Cu6Ga2Ge (P-1) by ML-DFT-PBEsol -> bulk modulus B0 136 GPa
TiBe4Cr4Ir7 (P-6m2) by ML-DFT-PBEsol -> bulk modulus B0 272 GPa
InTaS4 (P21) by ML-r²SCAN+rVV10 -> bulk modulus B0 32 GPa
Ta4CrGa3MoC2 (Cmme) by ML-DFT-r2SCAN -> bulk modulus B0 199 GPa
Na2CdAg6Cl16 (Cmmm) by ML-r²SCAN+rVV10 -> bulk modulus B0 30 GPa
MgPtAs (R3) by ML-r²SCAN+rVV10 -> bulk modulus B0 118 GPa
ZrNbO4F (P2221) by ML-DFT-r2SCAN -> bulk modulus B0 151 GPa
Ca4Sc12Cd4Hg9Au6 (Pnc2) by ML-DFT-r2SCAN -> bulk modulus B0 74 GPa